Neural-network predictions (not first-principles results).

| Formula | Symmetry | System | Method | Remark | Result |
|---|---|---|---|---|---|
| Fe3Si5V4 | P-4m2 | (001) facet | ML-r2SCAN | - | surface energy 2.1 J/m^2 |
| Al3C4GaHf8 | P-3m1 | (0001) facet | ML-r2SCAN | - | WF 4.6 eV |
| CdNa8O10Sb2 | P-1 | neutral vacant Sb site (Va_Sb), Sb-rich | ML-r2SCAN | - | energy of formation 9.8 eV |
| Sr2CrMoO6 | I4/m | - | ML-r2SCAN | - | shear modulus 93 GPa |
| amorphous Al51Si41Y8 oxynitride with 22% N | - | - | ML-r2SCAN | a learned potential made the glass | estimated energy gap including band tails 3.6 eV |
| amorphous silicon hafnium aluminum oxide (Si0.86Hf0.1Al0.04O1.98) | - | - | ML-r²SCAN+rVV10 | a learned potential made the glass | density ρ 2.8 g/cc |
| Al2InSc5Se5 | I4 | - | ML-HSE06 | - | estimated band gap Eg 0.0 eV |
| amorphous SiO2/HfO2 with an oxide layer of 75% Na and 25% In | - | - | ML-r2SCAN | a learned potential made the glass; this method failed a lab check; the HfO2 is largely crystalline | Vt shift -1.33 V |